Properties predicted by machine learning for known or invented materials

ML-r2SCAN+rVV10 predicts that a-Sb22Ge2Se76 (remark: a learned potential made the glass) has a density of 4.84 g/cm³.